Formula	Theory	Remark	Electron Schottky barrier [eV]
WB2 on Si(001), with segregated W	ML-r²SCAN with HSE06 band edges	this method failed a lab check	0.5
Pd2Ga in contact with diamond(110)	ML-r²SCAN with HSE06 band edges	this method failed a lab check	4.1
ZrGe in contact with SiGe(100)	ML-r²SCAN with HSE06 band edges	this method failed a lab check	0.6
Zr2Pd in contact with AlGaAs2(110)	ML-r²SCAN with HSE06 band edges	this method failed a lab check	0.7
LaZn5 on GaN(000-1)	ML-r²SCAN with HSE06 band edges	this method failed a lab check	1.1
Hf5Ge3 in contact with β-Ga2O3(010)	ML-r²SCAN with HSE06 band edges	this method failed a lab check	0.1
Ag3Sn in contact with diamond(100)	ML-r²SCAN with HSE06 band edges	this method failed a lab check	4.4
Ti2Ga on ZnO(0001)	ML-r²SCAN with HSE06 band edges	this method failed a lab check	-0.7